Rough figures, taken from calculations and perturbed at random

He migration by the interstitial mechanism in SiC in F-43m (3C, charge 0) was studied in approximate r2SCAN, where its migration energy (in all three dimensions) equals 1.9 eV.